Estimates from a network trained on simulations for real and hypothetical materials (not simulated directly):

When tetragonal SSnTa in P4/nmm, No. 129 is calculated with ML-r2SCAN+rVV10, the colour CIELAB (L*) is 74.
When Sr2InSnN in P21/m is calculated with ML-r2SCAN+rVV10, the colour CIELAB (L*) is 70.
When orthorhombic Ca2Ga3Mg in Fmmm, No. 69 is calculated with ML-r²SCAN, the colour CIELAB (L*) is 82.
We ran ML-r²SCAN on Ti5Be3Nb3Si6Ni6 in P31m and found that its colour CIELAB (L*) is 77.
When AuRhZnSi in F-43m is calculated with ML-r²SCAN, the colour CIELAB (L*) is 71.
When Nb18In3Hg2Au in P2 is calculated with ML-r²SCAN, the colour CIELAB (L*) is 81.
We ran ML-r²SCAN on tetragonal B24HfMg3 in P4/mmm, No. 123 and found that its colour CIELAB (L*) is 57.
When Co3Ni2Ir10 in Fm-3m is calculated with ML-r²SCAN, the colour CIELAB (L*) is 89.
We ran ML-r²SCAN on orthorhombic Al3LaPd in Cmcm, No. 63 and found that its colour CIELAB (L*) is 78.
We ran ML-r²SCAN on orthorhombic La2Mg3 in Cmce, No. 64 and found that its colour CIELAB (L*) is 86.
When triclinic SbSn3Sr2Zn4 in P1, No. 1 is calculated with ML-r²SCAN, the colour CIELAB (L*) is 79.
We ran ML-r²SCAN on Y2Ir in Fm-3m and found that its colour CIELAB (L*) is 74.
When ZrFe2CoSi4 in Pmmn is calculated with ML-r²SCAN, the colour CIELAB (L*) is 73.
We ran ML-r²SCAN on monoclinic AgB9Pd3 in C2/m, No. 12 and found that its colour CIELAB (L*) is 73.
We ran ML-r²SCAN on tetragonal Cu2Fe2PdRhZr2 in P-4m2, No. 115 and found that its colour CIELAB (L*) is 76.
We ran ML-r²SCAN on Cs4MgAl3Si4 in P-42m and found that its colour CIELAB (L*) is 67.